Estimates, from a fitted model

ML-estimated bandgap [eV]:
KEuP0.7As0.3Se4 | 1.54
monoclinic K0.08Cs1.92Ga2Se5 (#15) | 2.19
Cs2I6RbY | 3.85
CuInS1.4Se0.6 | 1.31
Zr2Eu8Se13 | 1.15
Nb2Tl3.6Au0.4S11 | 1.50
K1.84Na0.16TeI6 | 1.42
AgGaZn2S4 | 2.81
Rb4SnPdI6Cl6 | 1.19
Li0.6K0.4NbY0.0076O3 | 3.54
Nb4Ga3H18Br3O22 | 3.67
AgGa0.95Al0.05GeSe4 | 2.02
YYbAs2O8 | 4.14
BiSr3O | 0.92
CoNb1.9Ta0.1O6 | 2.50
Cu1.8Se0.08S0.92 | 2.03
orthorhombic GaAs0.7P0.3O4 (#20) | 5.33
AgPbCO3F | 3.62
LuCl2S4 | 2.47
ScTlS1.92Se0.08 | 1.47
CuGe2Se4 | 1.19
Na0.15K0.85AsSe2 | 1.91
Ge0.2Cd0.8As2 | 0.90
R-3 Na2Mg0.96Ca0.04C2O6 | 6.23